{"formula": "a-Ge–Si–As–Se (11 at.% Ge, 12 at.% Si, 19 at.% As and 58 at.% Se)", "xc": "ML-r2SCAN with HSE06's shift", "remark": "a learned potential made the glass; this method failed a lab check", "predicted Tauc-plot optical bandgap [eV]": 1.72}
{"formula": "a-AlZrTaOx (Al:Zr:Ta = 72:20:8)", "xc": "ML-r2SCAN with HSE06's shift", "remark": "a learned potential made the glass; this method failed a lab check", "predicted Tauc-plot optical bandgap [eV]": 5.26}